A fitted model's guesses for materials that may not exist (not first-principles results)

We ran ML-r²SCAN+U and HSE06 on monoclinic Ra5MnO6 in C2/m and found that its below-gap reflectance is 0.114.
We ran ML-r²SCAN and r²SCAN+rVV10 on monoclinic Ba8AsP3O2 in Cm and found that its below-gap reflectance is 0.208.
We ran ML-HSE06 on triclinic MnTeO3 in P-1 and found that its below-gap reflectance is 0.115.
When PtSeO in P3m1 is calculated with ML-HSE06, the below-gap reflectance is 0.302.